Throughout this document, values are a machine-learned model's estimates of what the named functional would produce, not calculations or measurements. Some random noise has been added.

Within ML-estimated hybrid DFT (HSE06), the pair binding energy (positive if bound) for neutral defects for a Ga vacancy defect complexed with an interstitial vanadium atom in zinc blende GaP (F-43m) comes to 5.2 eV.
ML-estimated hybrid DFT (HSE06) puts the neutral complex binding energy for the iron adatom and the C_Se substitutional defect in adjacent positions in the ML molybdenum diselenide lattice at about 1.58 eV.
If ML-estimated r2SCAN+rVV10 is used for an interface holding sulfur at an areal density of 4.4 nm^-2 between cobalt(0001) and Al-ended Ti₂AlN(0001) (remark: this method has passed no lab check, and failed one on pairs that react), the resulting interfacial work of separation (both surfaces relaxed, impurity retained by the one that binds it more strongly) is 2.30 J/m^2.
For the binding energy (positive if they attract) (between neutral defects) for the hafnium-lithium pair (Hf(Ge)–Li(Ge)) in α-Ge, the ML-estimated hybrid DFT (HSE06) value is 2.1 eV.
Method: ML-estimated hybrid DFT (HSE06); property: binding energy (neutral defects, isolated defects minus complex); structure: interstitial Li next to interstitial Zn in anatase TiO2 (I41/amd); value: about 0.6 eV.
System: substitutional nitrogen on the Si site at the buried interface of ScAg-covered silicon(110) (remark: an idealized interface); functional: ML-estimated DFT (r2SCAN); interface segregation energy (referenced to the dopant inside the semiconductor, negative if the best interface site attracts it): -2.8 eV.
The ML-estimated r2SCAN+rVV10 value of the relaxed separation energy per unit area for a film of titanium nitride (001) on osmium dioxide (110) with sulfur at an areal density of 7.5 nm^-2 at the interface (remark: this method has passed no lab check, and failed one on pairs that react) is 2.2 J/m^2.
If you need the relaxed work of separation (impurity left on the energetically preferred surface) for platinum(001)/Pd-ended PdCoO₂(0001) with 4.9e14 atoms/cm² of boron between film and substrate (remark: not checked against measurements), ML-estimated DFT (r2SCAN) gives 3.77 J/m^2.
ML-estimated r2SCAN+rVV10 predicts the separation energy per unit area (after relaxation, impurity kept on the side that minimizes the energy) for Al-ended vanadium aluminum carbide (0001) coated with Al₃Sc(111), with 6.4e14 silicon atoms per square centimetre at the boundary (remark: this method has passed no lab check, and failed one on pairs that react) to be 1.91 J/m^2.
The value we adopt for the ML-estimated hybrid DFT (HSE06) binding energy of the complex (neutral pair from neutral constituents, energy cost of separating the pair) of the strontium–beryllium complex (Sr_Ge–Be_Ge) in zinc blende SiGe (chemically ordered alloy) is about 1.3 eV.
Evaluating the work of separation (relaxed, with the impurity staying on whichever surface gives the lower energy) for the tantalum(110)/C54-structured titanium disilicide (010) junction incorporating oxygen at a coverage of 0.81 ML (remark: this method has passed no lab check, and failed one on pairs that react) with ML-estimated r2SCAN+rVV10 gives about 1.7 J/m^2.
Within the ML-estimated DFT (r2SCAN) approximation, the interface segregation energy (lowest-energy interface site minus semiconductor bulk site) for the Pd_i defect at the interface of nickel disilicide (fluorite type) on germanium(111) (remark: an idealized interface) takes the value -1.0 eV.
With exchange and correlation described by ML-estimated hybrid DFT (HSE06), the binding energy (positive if they attract) (between neutral defects) for a Ga atom occupying an Al lattice site paired with Pd at an interstitial site (Ga_Al–Pd_i) in aluminium arsenide is 0.4 eV.
